Formula & Theory & Remark & Result \\
\hline
TbNiSb(100) [F4̄3m] on a LaTaO₄(001) [Pbcn] substrate, lattice match 2 & ML-r2SCAN+rVV10 with HSE06 band edges & 4f levels left out & valence-band edge of TbNiSb above that of LaTaO₄ 4.4 eV \\
BaO(100) [Fm3̄m] on a CaMoO₄(001) [I4₁/a] substrate & ML-r2SCAN+rVV10 with HSE06 band edges & - & valence-band edge of BaO above that of CaMoO₄ 2.9 eV \\
AgGaS₂(103) [I4̄2d] on a Ca₃V₂O₈(201) [C2/m] substrate & ML-r2SCAN+rVV10 with HSE06 band edges & - & valence-band edge of AgGaS₂ above that of Ca₃V₂O₈ 2.5 eV \\
P-43m Cu3NbSe4(100) on I4/mmm Sr2TiO4(001) & ML-r2SCAN+rVV10 with HSE06 band edges & - & valence-band edge of Cu₃NbSe₄ above that of Sr₂TiO₄ 0.4 eV \\
Y₆WO₁₂(011̄2) [R3̄] on an InTaO₄(010) [P2/c] substrate & ML-r2SCAN+rVV10 with HSE06 band edges & - & valence-band edge of Y₆WO₁₂ above that of InTaO₄ 0.7 eV \\
BaMoO₄(112) [I4₁/a] on a CuInS₂(110) [I4̄2d] substrate & ML-r2SCAN+rVV10 with HSE06 band edges & - & valence-band edge of BaMoO₄ above that of CuInS₂ -3.3 eV \\
Sr₃Ti₂O₇(001) [I4/mmm] on a BaSe₃(001) [P4̄2₁m] substrate & ML-r2SCAN+rVV10 with HSE06 band edges & - & valence-band edge of Sr₃Ti₂O₇ above that of BaSe₃ 0.8 eV \\
AlTaO₄(010) [Pbcn] on a MgTe(101̄0) [P6₃mc] substrate & ML-r2SCAN+rVV10 with HSE06 band edges & - & valence-band edge of AlTaO₄ above that of MgTe -2.9 eV \\
R-3m Ba3V2O8(01-12) on Fm-3m SrF2(110) & ML-r2SCAN+rVV10 with HSE06 band edges & - & valence-band edge of Ba₃V₂O₈ above that of SrF₂ 2.4 eV \\
PbBr₂(001) [Pnma] on a 4H SiC(112̄0) substrate & ML-r2SCAN+rVV10 with HSE06 band edges & - & valence-band edge of PbBr₂ above that of SiC -1.4 eV \\
SiO₂(101) [P4₁2₁2] on a SrN₂O₆(111) [Pa3̄] substrate & ML-r2SCAN+rVV10 with HSE06 band edges & - & valence-band edge of SiO₂ above that of SrN₂O₆ 0.3 eV \\
Li₃P(0001) [P6₃/mmc] on a Cu₂CdSiSe₄(010) [Pmn2₁] substrate & ML-r2SCAN+rVV10 with HSE06 band edges & - & valence-band edge of Li₃P above that of Cu₂CdSiSe₄ 1.0 eV \\